Output of a DFT surrogate for real and hypothetical materials (not calculations).

Task: estimate the ML-r2SCAN meta-GGA result for Al5Cu2Rh3 (No. 166).
Answer: plasma frequency 5.58 eV

Task: estimate the ML-r2SCAN meta-GGA result for Pt4Sn5V3Er3Ca4 (No. 166).
Answer: plasma energy in r2SCAN 1.35 eV

Task: estimate the ML-r2SCAN meta-GGA result for AlW5Ta6 (No. 71).
Answer: plasma frequency 4.16 eV

Q: What does ML-r2SCAN meta-GGA give for Tc2Ni4Hf3 (No. 12)?
A: The plasma frequency is 3.01 eV.

Q: What does ML-r2SCAN meta-GGA give for Ni3MoTi4 (No. 123)?
A: The plasma frequency is 3.78 eV.

Task: estimate the ML-r2SCAN+rVV10 result for CoMn2Sb (No. 44).
Answer: plasma frequency 2.47 eV

Task: estimate the ML-r2SCAN meta-GGA result for NiPdSi2 (No. 8).
Answer: plasma frequency 5.11 eV

Q: What does ML-r2SCAN meta-GGA give for Au4Sr3Si2 (No. 12)?
A: The plasma frequency is 3.40 eV.